{"formula": "melt-quenched amorphous Si0.75Ge0.18P0.07O2.035", "xc": "ML-r²SCAN+rVV10", "remark": "a learned potential made the glass", "formation energy [eV per atom]": -2.69}
{"formula": "Al4Zn2Rh8WAu4", "sg": "P4mm", "xc": "ML-DFT (r2SCAN)", "Drude plasma energy ħΩ_p [eV]": 3.74}
{"formula": "Ca2GaSbAs4", "sg": "Pmn2_1", "case": "substitutional Y impurity at the Ca site", "xc": "ML-hybrid DFT (HSE06)", "remark": "further charges may be stable", "(+/0) charge transition level above the VBM [eV]": 0.95}
{"formula": "β-Al1.25In0.25Ga0.5O3/β-Al0.25In0.5Ga1.25O3 heterojunction, (010) orientation, at the in-plane lattice constant of β-Al0.75In0.5Ga0.75O3", "xc": "an ML model of a dielectric-dependent hybrid+SOC", "remark": "this method failed a lab check", "valence-band offset (first layer minus the second layer) [eV]": -0.25}
{"formula": "film of Mo(110) on VB(101) (CrB type)", "xc": "ML-r²SCAN+rVV10", "remark": "this method failed a lab check", "interface separation energy [J m-2]": 5.02}
{"formula": "Im-3m Na(110) on F-43m InP(110)", "xc": "ML-r²SCAN+rVV10", "remark": "this method failed a lab check", "work of separation per unit area [J m-2]": 0.97}
{"formula": "Fm-3m Fe3Si(111) on I4/mmm Li2CN2(101)", "xc": "ML-r²SCAN+rVV10 with HSE06 band edges", "remark": "this method failed a lab check", "electron barrier height [eV]": 1.92}
{"formula": "(110) In2TaS surface", "sg": "P4/mmm", "xc": "an ML model of the study of adsorption in HSE06+D4 (starting from r²SCAN's structures)", "HSE06+D4 adsorption energy of fluorine [eV]": -1.36}